Surrogate-model predictions

1. bixbyite In2O3, Ga-on-In substitution adjacent to a Ca-on-In substitution: surrogate HSE06 association energy for Ca_In⁺ + Ga_In⁰ -> (Ca_In–Ga_In)⁺ (positive means attraction) 0.43 eV
2. MgO, Re-on-Mg substitution adjacent to a Cl-on-O substitution: ML-HSE06 (remark: shallow levels aren't counted) (0/−) charge transition level above the VBM 6.29 eV
3. AlN, N self-interstitial adjacent to a Mn-on-Al substitution: ML-HSE06 (remark: shallow levels aren't counted) (+/0) charge transition level above the VBM 1.63 eV
4. argutite (GeO2), Cl-on-O substitution adjacent to a Be-on-Ge substitution: surrogate HSE06 association energy for Be_Ge²⁻ + Cl_O⁺ -> (Be_Ge–Cl_O)⁻ (positive means attraction) 1.94 eV
5. monoclinic HfO2 (No. 14), Cu-on-Hf substitution adjacent to a Ca-on-Hf substitution: ML-HSE06 (remark: shallow levels aren't counted) (3−/4−) charge transition level above the VBM 2.62 eV
6. α-quartz SiO2 (No. 154), Y-on-Si substitution adjacent to an Ag-on-Si substitution: estimated HSE06 association energy for Ag_Si⁰ + Y_Si⁺ -> (Ag_Si–Y_Si)⁺ (positive means attraction) 2.1 eV
7. Si, vanadium interstitial defect adjacent to a Mn interstitial defect: surrogate HSE06 (remark: shallow levels aren't counted) (+/0) charge transition level above the VBM 0.79 eV
8. cuprite (Cu2O), Ge-on-Cu substitution adjacent to an Al-on-Cu substitution: surrogate HSE06 association energy for Al_Cu⁰ + Ge_Cu⁺ -> (Al_Cu–Ge_Cu)⁺ (positive means attraction) 0.23 eV
9. zinc-blende ZnS, S vacancy adjacent to a Zr-on-Zn substitution: ML-estimated HSE06 association energy for Zr_Zn⁺ + V_S⁰ -> (Zr_Zn–V_S)⁺ (positive means attraction) 1.16 eV
10. zinc-blende GaAs (F-43m), I on As's site next to O on As's site: ML-predicted HSE06 association energy for I_As²⁺ + O_As⁻ -> (I_As–O_As)⁺ (positive means attraction) 1.17 eV
11. beta-Si3N4, Si-on-N antisite defect adjacent to a S-on-N substitution: surrogate HSE06 association energy for S_N⁺ + Si_N⁻ -> (S_N–Si_N)⁰ (positive means attraction) 0.87 eV
12. 2H-WSe2, Cu interstitial defect adjacent to a Mo-on-W substitution: ML-estimated HSE06 association energy for Mo_W⁰ + Cu_i⁰ -> (Mo_W–Cu_i)⁰ (positive means attraction) -0.08 eV
13. hexagonal BN, Ta-on-B substitution adjacent to a Sr-on-B substitution: ML-predicted HSE06 (remark: shallow levels aren't counted) (3+/2+) charge transition level below the CBM 5.44 eV
14. GaP, Ni interstitial defect adjacent to a Ni interstitial defect: ML-predicted HSE06 association energy for Ni_i⁺ + Ni_i⁺ -> (Ni_i–Ni_i)²⁺ (positive means attraction) -0.04 eV
15. cubic BAs, Cd-on-B substitution adjacent to a Be-on-B substitution: ML-predicted HSE06 association energy for Be_B⁻ + Cd_B⁺ -> (Be_B–Cd_B)⁰ (positive means attraction) 0.56 eV
16. ZnO, Li interstitial defect adjacent to a Mo-on-Zn substitution: ML-HSE06 association energy for Mo_Zn³⁺ + Li_i⁺ -> (Mo_Zn–Li_i)⁴⁺ (positive means attraction) -1.44 eV
17. GaSb, V_Ga-mediated Ta_Ga diffusion, q=0: ML-estimated r²SCAN migration barrier 1.83 eV
18. tetragonal SrTiO3 (No. 140), Co interstitial defect adjacent to a Be-on-Ti substitution: ML-estimated HSE06 (remark: shallow levels aren't counted) (3+/+) charge transition level below the CBM 2.61 eV
19. GaN, N vacancy adjacent to a F-on-N substitution: ML-predicted HSE06 (remark: shallow levels aren't counted) (0/−) charge transition level below the CBM 0.05 eV
20. 2H-MoS2 (P63/mmc), W on Mo's site next to interstitial Mo: ML-HSE06 association energy for Fermi level at the conduction band minimum (positive means attraction) 0.2 eV
21. beta-Ga2O3 (C2/m), Al on Ga's site next to Mo on Ga's site: ML-HSE06 (remark: shallow levels aren't counted) (+/0) charge transition level above the VBM 3.13 eV
22. ZrSiO4 (I41/amd), Ni on Si's site next to Zn on Zr's site: ML-predicted HSE06 (remark: shallow levels aren't counted) (+/0) charge transition level below the CBM 6.04 eV
23. 4H-SiC, O-on-Si substitution adjacent to a Bi-on-Si substitution: ML-predicted HSE06 association energy for Bi_Si⁺ + O_Si⁰ -> (Bi_Si–O_Si)⁺ (positive means attraction) 1.1 eV
24. rhombohedral LaAlO3 (R-3c), vacancy of O next to interstitial K: surrogate HSE06 association energy for V_O⁰ + K_i⁺ -> (V_O–K_i)⁺ (positive means attraction) 0.6 eV